Surrogate-model predictions for real and hypothetical materials (not simulated directly).

Crystal & Symmetry & Method & Remark & Result \\
\hline
TiAl3 on Si(110), with segregated B & - & ML-r2SCAN with HSE06 band edges & this method failed a lab check & hole barrier 0.62 eV \\
Sr$_4$Ta$_2$O$_9$ & P6$_3$/m & ML-r2SCAN meta-GGA & - & reflectance below the gap 0.088 \\